The following values are all machine-learning estimates of the named functional's results, rather than calculations or measurements. Some random noise has been added.

At the surrogate HSE06 level, the pair dissociation energy (energy needed to split the neutral pair into isolated neutral defects) for the 1NN complex of S substituting for As with Mn at an interstitial site in GaAs is about 0.7 eV.
With the surrogate HSE06 functional, the neutral binding energy (referenced to the two isolated neutral defects, positive if pairing is favoured) for the B_Ga substitutional defect with the Ru_i defect as its nearest neighbour in zinc-blende GaP works out to 1.5 eV.
Evaluating the pair stabilization energy (energy saved by combining two neutral defects into a neutral complex) for Ni occupying one Ge site directly beside the Sb-on-Ge substitution in SiGe with surrogate HSE06 gives about 1.2 eV.
Property: association energy (energy released on pairing, with all species neutral); system: one Si atom in place of a host Ge atom directly beside Cu at a site normally held by Ge in Ge (Fd-3m); surrogate HSE06 value: 0.1 eV.
Result for W(110) bonded to polar orthorhombic hafnia-type ZrO2(110) with Cl at a dose of 1.3e15 cm^-2 in between (remark: not checked against measurements), surrogate r2SCAN level, impurity-modified work of separation: 0.6 J/m².
In this work, the cluster binding energy (isolated neutral vacancy and dopants minus the neutral cluster) for a cluster of one N and one S substituted next to a vacancy in Ge (Fd-3m) at the surrogate HSE06 level is 4.0 eV.
The surrogate r2SCAN number for the segregation energy (best interface site versus semiconductor bulk, negative values favour pile-up) of one O atom in an interstitial position at the interface between LaS (relaxed from COD 1539531) and Ge(001) (remark: an idealized interface) is about -3.0 eV.
With the surrogate r2SCAN functional, the relaxed separation work for W2C(111) (ζ-Fe2N structure) covered first with Si at a coverage of 1.21 ML and then with Tl(0001) (remark: not checked against measurements) works out to 0.5 J/m².
For the Ru(0001)/Ta2C(01-12) (anti-CdI2 structure) interface after the addition of a sheet density of 1.3e15 S atoms per cm² (remark: this method has passed no lab check, and failed one on pairs that react), the work of separation after relaxation at the surrogate r2SCAN+rVV10 level of theory is about 3.47 J/m².
Here the pair binding energy (energy of the isolated neutral defects minus that of the neutral pair) for the Sb_Si substitutional defect with Sb occupying one Ge site as its nearest neighbour in SiGe, ordered as zinc blende (the real alloy is random) is given by surrogate HSE06 as 0.2 eV.
